Crystal	Symmetry	Case	Theory	Remark	Result
Sc6HfSe8	No. 225	(331) surface	ML-RPBE	-	hydrogen adsorption energy calculated with the RPBE functional -0.40 eV
2L-TaNi2Te2	-	-	ML-r2SCAN+rVV10	this method failed a lab check	energy per unit area required to separate the layers 0.371 J/m2
Cu3NbSe3O	R3m	-	ML-r2SCAN and r2SCAN+rVV10	-	ε(0) 7.5
Sr2Ga3Sn	P6/mmm	-	ML-r2SCAN, quasi-harmonic to first order	-	mean linear thermal expansion coefficient at 300 K from r2SCAN 15.8 10⁻⁶/K
BaCa2ZnSi2Pt5	No. 25	-	ML-r2SCAN	-	electron-phonon resistivity at 300 K 27.3 micro-ohm cm
Hf6RhIr	No. 65	-	ML-r2SCAN	-	formation energy -0.49 eV per atom
aluminum hafnium zirconium oxide glass (Al0.45Hf0.29Zr0.26O1.775)	-	-	ML-r2SCAN	a learned potential made the glass	static relative permittivity 15.7
CrInCF9	No. 1	-	ML-r2SCAN+U	-	effective mass of electrons 11.3 m_e
B8GeTe3	No. 6	-	ML-r2SCAN	-	predicted band gap E_g 1.13 eV
SrPdAgSi	No. 160	-	ML-r2SCAN	-	G-modulus 26.8 GPa
NaCr2Te4	No. 10	-	ML-r2SCAN	-	free-carrier plasma frequency 2.33 eV
zinc(II) sulfide (ZnS)	No. 216	Co substituting for Zn	ML-HSE06	further charges may be stable	(+/0) thermodynamic transition level above the valence band edge 0.02 eV